Estimates, from a fitted model

For each compound: ML-estimated energy of formation [eV/atom]; ML-estimated bulk modulus B [GPa]; ML-estimated linear thermal expansion coefficient [10⁻⁶/K]; ML-estimated Debye temperature Θ_D [kelvins]
Tl$_2$FeS$_4$Ge: -0.52 33.4 13.4 187
BeTeO$_4$: -1.75 92 7.6 514
FeC: 0.08 225 10.2 653
GaPb3: -0.03 41.8 23.0 112
Cs2EuN12: -0.01 20.5 24.6 194
GaC$_3$: 0.34 76 10.9 424
Cs3Li(WO4)2: -2.36 24.2 28.4 185
RbCa$_2$In$_6$Pt$_{10}$Au$_4$: -0.54 128 12.7 205
TeAl$_3$: -0.23 50 14.5 287
Li$_{15.599}$Rb$_{0.821}$Si$_4$: -0.23 25.6 28.4 422
KClO$_2$Br$_2$: -0.65 13.6 45.1 152
BaMnH$_9$ [P6$_3$/mmc, hexagonal]: -0.18 27.1 20.2 348
CuAsO$_{4.95}$S$_{0.55}$H$_4$ [P$\bar{1}$, triclinic]: -1.04 34.1 18.4 343
CaAg$_6$O$_4$: -0.74 79 13.5 197
BiSF: -1.30 47.4 18.8 197
Rb2Ta2PtF16: -2.92 17.9 26.3 188